Surrogate-model predictions

Fm-3m Th(100) on Pnma CaTiO3(010) was studied in surrogate r2SCAN+rVV10 (remark: this method failed a lab check: work of separation), where its work of separation equals 2.3 J/m².

hexagonal MnAs(10-10) grown on orthorhombic CdP2(100) was studied in surrogate r2SCAN+rVV10 (remark: this method failed a lab check: work of separation), where its work of separation equals 0.7 J/m².

Within surrogate r2SCAN+rVV10, SiC(100) [F-43m] grown on tetragonal Ag2BaGeS4(001) is found to have a work of separation of 2.2 J/m².

tetragonal Fe2B(001) grown on hexagonal Sr(0001) was studied in surrogate r2SCAN+rVV10, where its work of separation equals 2.3 J/m².

cubic HfN(100) grown on anti-ThCr2Si2-type Gd2BiO2(001) was studied in surrogate r2SCAN+rVV10, where its work of separation equals 1.9 J/m².

VN(001) (rock salt structure) covered by Ni(111) was studied in surrogate r2SCAN+rVV10 (remark: this method has passed no lab check, and failed one on pairs that react), where its work of separation equals 2.8 J/m².

LaGaO3(120) (orthorhombic perovskite structure) covered by Ti(0001) was studied in surrogate r2SCAN+rVV10 (remark: this method failed a lab check: a work of adhesion's change between two substrates), where its work of separation equals 3.3 J/m².

cubic ScPt(110) grown on tetragonal Pb2ZrTiO6(100) [perovskite (110)] was studied in surrogate r2SCAN+rVV10 (remark: this method failed a lab check: work of separation), where its work of separation equals 2.5 J/m².

Within surrogate r2SCAN+rVV10, rhombohedral PtTe(0001) grown on cubic Fe4N(111) is found to have a work of separation of 2 J/m².

I4/mmm Mn2Au(001) on R-3 ZnSnF6(11-20) was studied in surrogate r2SCAN+rVV10 (remark: this method failed a lab check: work of separation), where its work of separation equals 1.6 J/m².

hexagonal Nb2AlC(0001) grown on tetragonal Mn2Au(110) was studied in surrogate r2SCAN+rVV10, where its work of separation equals 3.8 J/m².

orthorhombic FeAl6(111) grown on 3C-Ag(111) was studied in surrogate r2SCAN+rVV10, where its work of separation equals 2.1 J/m².